These calculated values have been blurred a little, so none is exact

periclase (MgO), (Al_{Mg}–Li_{Mg}) defect complex by approximate HSE06 => binding energy (positive if they attract) (between neutral defects) 6.52 eV
diamond (C), (O_{C}–P_{C}) defect complex by approximate HSE06 => binding energy (positive if they attract) (Fermi level at mid-gap) 1.59 eV
alpha-quartz GeO2, (F_{O}–Y_{Ge}) defect complex by approximate HSE06 => transition level below conduction band (+1/0) 4.33 eV
zircon-type ZrSiO4 in I41/amd, migration of the Sn interstitial, q = 0 by approximate r2SCAN => migration barrier (along [0 0 1]) 0.45 eV
3C-SiC in F-43m, Cl on C's site by approximate HSE06 => transition level above valence band (+2/+1) 1.45 eV
zinc-blende ZnS in F-43m, (Cl_{S}–V_{Zn}) defect complex by approximate HSE06 (remark: the host may rearrange around Cl_S–v_Zn(+1)) => transition level above valence band (+1/-1) 0.15 eV
wurtzite ZnO in P63mc, migration of the C interstitial, q = +2 by approximate r2SCAN => migration barrier (within the (0 0 1) plane) 0.96 eV
β-Ga2O3 in C2/m, (Al_{Ga}–Mg_{Ga}) defect complex by approximate HSE06 => binding energy (positive if they attract) (Al_Ga(0) + Mg_Ga(-1) → Al_Ga–Mg_Ga(-1)) 0.09 eV
bixbyite Y2O3, (Ca_{Y}–Ge_{Y}) defect complex by approximate HSE06 (remark: some electrons of Ca_Y–Ge_Y(-3) may be the host's own) => transition level above valence band (-2/-3) 5.39 eV
HfO2 in Pca21, La on Hf's site next to Zr on Hf's site by approximate HSE06 => binding energy (positive if they attract) (between neutral defects) 0.7 eV
wurtzite GaN in P63mc, O on N's site next to Sc on Ga's site by approximate HSE06 => binding energy (positive if they attract) (between neutral defects) 0.31 eV
fluorite CaF2, (H_{i}–H_{i}) defect complex by approximate HSE06 => binding energy (positive if they attract) (H_i(+1) + H_i(+1) → H_i–H_i(+2)) -0.01 eV